ML-r²SCAN+rVV10 predicts that AuBiSb2 in C2/m has a resistivity times mean free path along best axis of 8.7 ×10⁻¹⁶ Ω m². ML-r²SCAN+U gives Cu<sub>3</sub>ZrO<sub>5</sub> in Aem2, no. 39 a magnetisation of 0.001 T. ML-r²SCAN gives K<sub>11</sub>Y<sub>3</sub>Cu<sub>4</sub>Te<sub>7</sub>S<sub>5</sub> in P2<sub>1</sub>, no. 4 (T = 300 K) a lattice thermal conductivity of 0.66 W/(m K). ML-r²SCAN gives Na<sub>2</sub>GeO<sub>2</sub> in P2<sub>1</sub>2<sub>1</sub>2<sub>1</sub>, no. 19 a hole polaron binding of 209 meV. ML-r²SCAN+rVV10 gives the ZrS<sub>2</sub>(0001)/BaSnO<sub>3</sub>(100) interface a shortest distance across of 2.85 Å. ML-r²SCAN+rVV10 shifted to the HSE06 gap gives rubidium lutetium arsenide (Rb3LuAs2) in Ibam an onset of direct absorption at 10 per μm of 2.54 eV. ML-r²SCAN+rVV10 shifted to the HSE06 gap predicts that TlLi<sub>3</sub>ZrTe<sub>4</sub> in P-43m, no. 215 has a refractive index at long wavelengths of 2.42. ML-HSE06 gives Rb<sub>2</sub>Sb<sub>2</sub>S<sub>6</sub> in Immm, no. 71 a refractive index of 2.22.